Estimates, from a fitted model

Table. ML-estimated Debye temperature θ_D [kelvins].
Sr2Co2Ni(SO)2, 286
Zr1.94Nb0.06AlC, 511
Dy3Co2Bi3S11, 247
YbCu2As2, 239
LuSn0.08Ag0.92Cu4, 264
Sr3ErRu1.98Co0.02O9, 409
Zr4Te2O, 247
LuFe, 255
Mg6Co4Sn, 351
Tb0.92Y0.08Ni0.74Bi1.9, 187
Ba5Al4Bi5 [#104], 167
SInPd, 242
LaPdSi5 [#123], 399
YCu4Sn, 317
PPtY, 287
Sr2FeRbO6, 295
La3Rh4Ge13, 301
Mo4Ga20.74S0.26, 257
Mo0.998Fe0.002O2, 592
Ti0.2Zr0.8, 267
CeY2, 175
Zn2YBS5, 333
LaTa3Nb7C10, 616
La4Rh7In6, 209
Ag6Si2Te7 [#15], 137
LaCu0.9215Ag0.0485Sb2, 235
Er5(SnSe)2 [#64], 226
Re7Pr3 [#194], 183
MoBr4 [I41/amd], 140
Cd2Si, 273
CoSbTe, 332
W0.89Ta0.11, 367